Estimated by a model fitted to DFT

Calculations on an Al(111) coating on LiTaO3(10−10) with estimated r²SCAN+rVV10 (remark: this method failed a lab check: a work of adhesion's change between two substrates) yield a work of separation of 1.1 J/m².
With estimated r²SCAN+rVV10, we obtain for Pnma PtSi(101) on Pm-3m AuZn(110) a work of separation of 2.4 J/m².
Calculations on rhombohedral BiFeO3(11-20) on orthorhombic Bi2TeO5(100) with estimated r²SCAN+rVV10 yield a work of separation of 0.7 J/m².
Calculations on a Re(0001) coating on WSi2(101) with estimated r²SCAN+rVV10 (remark: this method has passed no lab check, and failed one on pairs that react) yield a work of separation of 4.5 J/m².
Calculations on rhombohedral Al2O3(01-12) on cubic PbTe(111) with estimated r²SCAN+rVV10 yield a work of separation of 0.5 J/m².
With estimated r²SCAN+rVV10, we obtain for cubic Ir(111) on cubic YRh2(110) a work of separation of 4.3 J/m².
Calculations on I4/mmm WSi2(101) on Pnma SrZnO2(001) with estimated r²SCAN+rVV10 (remark: this method failed a lab check: work of separation) yield a work of separation of 1.6 J/m².
Calculations on Y(0001) on Al-ended V2AlC(0001) (211 MAX structure) with estimated r²SCAN+rVV10 (remark: this method has passed no lab check, and failed one on pairs that react) yield a work of separation of 2.8 J/m².
Calculations on cubic ZrB12(100) on cubic LiCl(100) with estimated r²SCAN+rVV10 (remark: this method failed a lab check: work of separation) yield a work of separation of 0.5 J/m².
Calculations on hexagonal Ti(0001) on cubic Si(100) with estimated r²SCAN+rVV10 (remark: this method failed a lab check: work of separation) yield a work of separation of 3.7 J/m².
Calculations on cubic TiIr3(111) on cubic Cu3Au(111) with estimated r²SCAN+rVV10 yield a work of separation of 4.2 J/m².
Calculations on hexagonal Sr(0001) on tetragonal ZrO2(100) with estimated r²SCAN+rVV10 (remark: this method failed a lab check: work of separation) yield a work of separation of 1.3 J/m².